Estimates, from a fitted model

For each compound: ML-estimated bandgap [electron volts]; ML-estimated bulk modulus [GPa]
Ba0.97Sm0.03La2Sn3O10: 4.0 165
AsTeI: 1.3 21.7
AsSCl: 2.7 14.4
SnCl4: 4.6 8.1
SrZr4P4.5Ta1.5O24: 4.6 79
orthorhombic CeTmS2.2Te0.8 (space group #62): 1.4 65
Nb3Li3Si2S13: 1.9 34.0
SiAg2HgS4: 2.2 58
FeP3Ge3: 0.78 92
Cd3PSe4Br: 2.3 32.4
FeCr2S3.99Cl0.01: 1.0 86
MoP2Se6: 1.3 26.3
TiBaTeO6: 3.3 85
In0.9Ga0.1As: 0.48 60
Cs2ZrCl2S2O6: 4.7 21.2
Ga3BiB4O12: 4.1 156